Properties predicted by machine learning for known or invented materials:

formula, symmetry, method, result
AgS2Se3, I4/mmm, ML-r2SCAN+rVV10, plasma frequency 4.12 eV
HfPt9Sc2, P4/mmm, ML-r²SCAN, plasma frequency 4.11 eV
CN2Nb4, P2/m, "ML-r2SCAN, from the Fermi surface", mean intraband plasma frequency 4.23 eV
Li2Hf2PdAu14, Fm-3m, ML-r²SCAN, plasma frequency 4.29 eV